These calculated values have been blurred a little, so none is exact.

Modelling the Ga-F pair ($\mathrm{Ga_{In}}$–$\mathrm{F_{i}}$) in bixbyite diindium trioxide (Ia$\bar{3}$, #206) (remark: Ga_In–F_i can rearrange into a lower defect; F_i can rearrange into a lower defect) with approximate hybrid DFT (HSE06), one finds that the E$_{bind}$ for neutral defects (energy released on pairing) is 0.31 eV.
Note that the approximate hybrid DFT (HSE06) E$_{bind}$ for neutral defects (energy released on pairing) for the S-N pair ($\mathrm{S_{C}}$–$\mathrm{N_{i}}$) in 4H-carborundum (remark: N_i can rearrange into a lower defect) is about 1.68 eV.
With exchange and correlation described by approximate hybrid DFT (HSE06), the E$_{bind}$ for neutral defects (energy released on pairing) for the O-O pair ($\mathrm{O_{i}}$–$\mathrm{O_{i}}$) in A-type lanthanum sesquioxide is -0.13 eV.
Within the approximate hybrid DFT (HSE06) approximation, the E$_{bind}$ for neutral defects (energy released on pairing) for the Se-W pair ($\mathrm{Se_{S}}$–$\mathrm{W_{Mo}}$) in 2H-moly disulfide (P6$_{3}$/mmc, #194) takes the value 0.2 eV.
This section concerns the Fe-S pair ($\mathrm{Fe_{Ga}}$–$\mathrm{S_{N}}$) in hexagonal gallium mononitride, whose E$_{bind}$ for neutral defects (energy released on pairing) in approximate hybrid DFT (HSE06) is 2.09 eV.
System: the P-P pair ($\mathrm{P_{Si}}$–$\mathrm{P_{Si}}$) in β-trisilicon tetranitride; functional: approximate hybrid DFT (HSE06); E$_{bind}$ for neutral defects (energy released on pairing): 2.8 eV.
Going by approximate hybrid DFT (HSE06), the E$_{bind}$ for neutral defects (energy released on pairing) for the Na-vacancy pair ($\mathrm{Na_{Cd}}$–$\mathrm{V_{Cd}}$) in zinc blende cadmium(II) telluride should be about 0.65 eV.
[approximate hybrid DFT (HSE06)] The E$_{bind}$ for neutral defects (energy released on pairing) for the Ca-vacancy pair ($\mathrm{Ca_{Zr}}$–$\mathrm{V_{O}}$) in monoclinic zirconium(IV) oxide (P2$_{1}$/c, #14) (remark: the host may rearrange around Ca_Zr(0)) is about 6.0 eV.
According to approximate hybrid DFT (HSE06), the E$_{bind}$ for neutral defects (energy released on pairing) for the Lu-Cu pair ($\mathrm{Lu_{Hf}}$–$\mathrm{Cu_{i}}$) in monoclinic hafnium(IV) oxide (P2$_{1}$/c, #14) equals 4.86 eV.
For the Sc-Ti pair ($\mathrm{Sc_{Hf}}$–$\mathrm{Ti_{Hf}}$) in monoclinic ordered Hf$_{0.5}$Zr$_{0.5}$O$_{2}$ (Pc, #7, alloy in an ordered configuration), the E$_{bind}$ for neutral defects (energy released on pairing) expected from approximate hybrid DFT (HSE06) is about 0.4 eV.
System: the B-S pair ($\mathrm{B_{Si}}$–$\mathrm{S_{C}}$) in 4H-carborundum; functional: approximate hybrid DFT (HSE06); E$_{bind}$ for neutral defects (energy released on pairing): 4.14 eV.
The E$_{bind}$ for neutral defects (energy released on pairing) that approximate hybrid DFT (HSE06) assigns to Si on Ga's site next to interstitial O in InGaZnO4 (P2/m, an ordered alloy) is 0.26 eV.
In approximate hybrid DFT (HSE06), the E$_{bind}$ for neutral defects (energy released on pairing) associated with the S-S pair ($\mathrm{S_{N}}$–$\mathrm{S_{N}}$) in hexagonal gallium mononitride is about -0.36 eV.
Note that the approximate hybrid DFT (HSE06) E$_{bind}$ for neutral defects (energy released on pairing) for Ti on In's site next to a vacancy of In in bixbyite In2O3 (Ia-3) is about 1.06 eV.
If approximate hybrid DFT (HSE06) is used for the Mn-vacancy pair ($\mathrm{Mn_{Ga}}$–$\mathrm{V_{Ga}}$) in wurtzite gallium mononitride, the resulting E$_{bind}$ for neutral defects (energy released on pairing) is about 1.10 eV.
The short answer is that the approximate hybrid DFT (HSE06) E$_{bind}$ for neutral defects (energy released on pairing) for the C-Zn pair ($\mathrm{C_{N}}$–$\mathrm{Zn_{Al}}$) in wurtzite aluminium nitride is 0.81 eV.
In the case of Ga on Zr's site next to La on Zr's site in monoclinic ZrO2 (P21/c) (remark: the host may rearrange around Ga_Zr–La_Zr(0)), the E$_{bind}$ for neutral defects (energy released on pairing) from approximate hybrid DFT (HSE06) is about 2.40 eV.
For the O-O pair ($\mathrm{O_{S}}$–$\mathrm{O_{S}}$) in tungstenite (tungsten(IV) sulfide) (P6$_{3}$/mmc, #194), we find the approximate hybrid DFT (HSE06) E$_{bind}$ for neutral defects (energy released on pairing) to be 0.1 eV.
